Machine-learning estimates, not calculations

1. HfO2 (space group Pca21), B on Hf's site next to interstitial vanadium (V, which isn't a vacancy): ML-DFT-HSE06 binding energy of the complex for neutral defects (isolated defects minus complex) 4.82 eV